Surrogate-model predictions for materials that may not exist.

ML-r2SCAN predicts that Ti$_2$AuGa$_3$ in Imm2 has a cohesive energy with spin-orbit coupling of 4.0 eV/atom. ML-r²SCAN+U gives CaV(SO4)2 in C2/m a distance to the next conduction band of its spin of 0.2 eV. ML-r2SCAN gives Y$_2$Pt$_3$Sn in R$\bar{3}$m a resistivity times mean free path along best axis of 10 ×10⁻¹⁶ Ω m². ML-r2SCAN predicts that Sc$_6$Rh$_5$Sn in Immm has a Debye temperature of 308 K. ML-HSE06 predicts that Y2NiPbO6 in P21/c has a volume of 12 Å³/atom. ML-r²SCAN and r²SCAN+rVV10 predicts that FrRbC$_2$S$_2$N$_2$ in Fd$\bar{3}$m has an electronic polarisability of 18 Å³ per formula unit. ML-r²SCAN+rVV10 and r²SCAN gives BaZnAm$_2$O$_5$ in P$\bar{1}$ a hole Frohlich coupling of 4. ML-r2SCAN predicts that UZn3C2 in P6/mmm, hexagonal has a reflectance (650 nm) of 47 %. ML-r²SCAN+rVV10 and r²SCAN predicts that K$_4$CdCl$_6$ in R$\bar{3}$c has a strongest infrared line's intensity of 333 km/mol. ML-r2SCAN predicts that Lu3Ta2Ge9W in P-4 has an elastic constant (C33) of 219 GPa. ML-r²SCAN shifted to the HSE06 gap predicts that Rb$_2$NbO$_4$ in P4$_2$nm has a refractive index at 589 nm (across c) of 1.7. ML-r²SCAN with HSE06 band edges predicts that a native Dy interstitial (Dy$_{\mathrm{i}}$) in DyVS$_4$ in I4$_1$/acd (in the growth limit that most favours this defect) (remark: further charges may be stable) has a formation energy with Fermi level at valence band top (charge 0) of 3.4 eV. ML-r2SCAN predicts that Mn3N2 in R-3c has a bulk over shear modulus of 1.6. ML-r2SCAN gives BaNiAuSb$_2$ in P4/nmm a reflectance (550 nm) of 41 %. ML-r2SCAN predicts that RhPdAuSi in Pmmm has a reflectance (650 nm) of 58 %. ML-r2SCAN gives Sc$_2$RhAl$_3$ in P6$_3$/mmc an absorption of a small sphere in water (400 to 700 nm) of 16 μm²/μm³. ML-r²SCAN+rVV10 predicts that Li$_2$Cd$_3$S$_4$ in Ibam (temperature: 300 K) has an isochoric heat capacity of 1.7 MJ/(m³ K). ML-HSE06 with spin–orbit coupling gives the junction between CdTe and Hg$_{0.25}$Cd$_{0.625}$Mg$_{0.125}$Te, pseudomorphic on CdS$_{0.1875}$Te$_{0.8125}$(001) an estimated second layer's gap of 1.0 eV. ML-r2SCAN predicts that SrAgGa2 in R-3m has a states at the Fermi level of 0.44 per eV per atom. ML-r²SCAN+rVV10 with HSE06 band edges gives the SiC(110) (F$\bar{4}$3m)/CaGeN$_2$(001) heterojunction a conduction offset (film less substrate) of -1.1 eV. ML-r2SCAN predicts that ScGaAl$_2$Se$_6$ in C2/c has an elastic constant (C12) of 30 GPa. ML-HSE06 with spin–orbit coupling predicts that the junction between Al$_{0.125}$Ga$_{0.875}$As$_{0.5625}$Sb$_{0.4375}$ and In$_{0.125}$Ga$_{0.875}$As$_{0.4375}$Sb$_{0.5625}$, pseudomorphic on CdTe(001) has an estimated second layer's gap of 0.11 eV. ML-r2SCAN gives Sc$_3$Al$_2$GaSi$_2$Pd$_3$Ru in Cm an absorption of a small sphere in water (400 to 700 nm) of 14 μm²/μm³. ML-r2SCAN predicts that Sr$_4$Pu$_2$HfSnO$_{12}$ in C222$_1$ has an electron density of states mass of 12 m_e. ML-r²SCAN+rVV10 with HSE06 band edges predicts that C2/m Ga2O3(100) on Fd-3m Ge(100), fit 2 has a conduction offset (film less substrate) of -0.2 eV. ML-r2SCAN gives Zr$_2$RhGa$_3$ in Pbcm a transverse sound speed of 3.0 km/s. ML-r2SCAN gives Hf$_2$Ta$_2$Ti$_5$Mn$_5$Mo$_{10}$ in C2/m a cohesive energy with spin-orbit coupling of 5.3 eV/atom. ML-r2SCAN predicts that HfZn$_2$Ti in P4/mmm has a reflectance (633 nm) of 54 %. ML-r2SCAN gives CuTl$_2$F$_8$ in C2/m a minimum lattice thermal conductivity of 0.73 W/(m K). ML-r²SCAN+U shifted to the HSE06 gap predicts that Mg2Zn5Ni3As10O35 in P21/c has a refractive index at 589 nm (along c) of 1.8. ML-r²SCAN+rVV10 and r²SCAN predicts that Ca$_3$B$_2$As$_4$ in Pnnm has an electron Frohlich coupling of 1.0. ML-r2SCAN gives InP$_6$Ir$_4$Au in P$\bar{6}$m2 a highest plasma frequency of 3.9 eV.